Estimated by a model fitted to DFT

LaMg2(100)/LaMg3(111) junction by ML-estimated r2SCAN+rVV10 → work of separation 1.64 J/m²
AlF3(01-12)/Ca2GeO4(010) junction by ML-estimated r2SCAN+rVV10 → work of separation 0.89 J/m²
ScRh3(110)/Bi2O2Se(103) junction by ML-estimated r2SCAN+rVV10 (remark: this method failed a lab check: work of separation) → work of separation 2.07 J/m²
Ta3B2(100)/ZrSe3(001) junction by ML-estimated r2SCAN+rVV10 (remark: this method failed a lab check: work of separation) → work of separation 2.16 J/m²
zinc blende-structured SiC(110)–Al(001) interface by ML-estimated r2SCAN+rVV10 (remark: this method failed its lab check) → work of separation 2.58 J/m²
SrHBr(001)/OsP2(101) junction by ML-estimated r2SCAN+rVV10 → work of separation 0.45 J/m²
CoSi(110)/Mo3B2(100) junction by ML-estimated r2SCAN+rVV10 → work of separation 4.89 J/m²
ZrGe2(021)/PtCoO2(0001) junction by ML-estimated r2SCAN+rVV10 → work of separation 4.77 J/m²
Tm2O2S(0001)/AlPO4(0001) junction by ML-estimated r2SCAN+rVV10 → work of separation 1.45 J/m²
Al(100)/TiGe2(111) junction by ML-estimated r2SCAN+rVV10 → work of separation 1.73 J/m²
LaNi2(110)/SrS(100) junction by ML-estimated r2SCAN+rVV10 (remark: this method failed a lab check: work of separation) → work of separation 0.92 J/m²
MnIr(112)/AgGaS2(110) junction by ML-estimated r2SCAN+rVV10 (remark: this method failed a lab check: work of separation) → work of separation 2.01 J/m²